These calculated values have been blurred a little, so none is exact

Calculations on a nearest-neighbor pair of an yttrium atom occupying a hafnium site and calcium at a hafnium site in monoclinic HfO2 in P21/c with approximate HSE06 (remark: the host may rearrange around Ca_Hf–Y_Hf(0); the host may rearrange around Ca_Hf(0)) yield a binding energy for all-neutral constituents of 1.29 eV.